Estimates, from a fitted model

# ML-estimated band gap [electron-volts]; ML-estimated bulk modulus [GPa]
AsPbSe3 1.19, 34.6
CI2BrCl 2.63, 9.5
Nd1.5Pr0.5O3 (space group P-3m1) 4.36, 135
cubic GaN0.9999C0.0001 (space group F-43m, #216) 3.26, 202
monoclinic Li2Ru0.95Pt0.05O3 (lithium ruthenium platinum oxide) (space group P21/m, #11) 0.20, 103
BaCuSeN 0.88, 53
Y0.85Nd0.15O1.4H0.2 4.83, 135
orthorhombic DyMnTlSe3 (dysprosium manganese thallium selenide) (space group Cmcm, #63) 1.53, 38.7
Co2O3 (cobalt oxide) 1.51, 236
Sr3Bi1.06P0.097O0.05N0.873 0.87, 48.0
Ba2V1.92P0.08ZnO8 3.43, 73
Al0.07Ga0.93P 2.27, 86
Tb3B2P5S20 2.97, 34.2
Li6Sb3Tl2 0.57, 29.1
CdGaPS (space group R3m) 2.30, 75
PbTe0.45Se0.35S0.184O0.016 0.34, 45.4
Ce0.96Ho0.04O2 (cerium holmium oxide) 3.21, 206
K3Nd0.99Ce0.01P2O8 7.34, 57
NaYbNb4O12 3.43, 169
EuAg2SnSe4 (europium silver tin selenide) 1.53, 38.5
Sn2.91Pb0.09N4 (tin lead nitride) 1.70, 167
CeCu2SiS4 2.18, 76
Zn2TaC0.12N2.88 2.54, 144
RbCeSiS4 2.87, 30.3